amorphous silicon boron strontium tungsten oxide (B/(Si+B+Sr+W) = 0.29, Sr/(Si+B+Sr+W) = 0.18, W/(Si+B+Sr+W) = 0.08) | ML-r²SCAN+rVV10 (remark: a learned potential made the glass) | Young's modulus 48.2 GPa
amorphous Mo76Si12Ta12 oxide | ML-r²SCAN+rVV10 (remark: a learned potential made the glass) | Young's modulus 45.2 GPa
amorphous IGZO (Ga:Zn:In = 50:30:20) | ML-r²SCAN+rVV10 (remark: a learned potential made the glass) | Young's modulus 104 GPa
amorphous Hf66Zr15B13Ta6 oxide | ML-r²SCAN+rVV10 (remark: a learned potential made the glass) | Young's modulus 136 GPa